A fitted model's guesses for known or invented materials:

## ScCo₄B₄ (P4₂/nmc, no. 137)
ML-DFT-r2SCAN results
elastic constant (C66): 144.6 GPa

## TiV₂O₆ (P2/c, no. 13)
ML-DFT-r2SCAN results
strongest infrared line's intensity: 2744 km/mol

## YV₇GaCo₂Au (I4̄m2, no. 119)
ML-DFT-r2SCAN results
resistivity times mean free path along best axis: 17.6 ×10⁻¹⁶ Ω m²

## Ti₃GeO₈ (Amm2, no. 38)
ML-DFT-r2SCAN results
isochoric specific heat at 298 K: 0.629 J/(g K)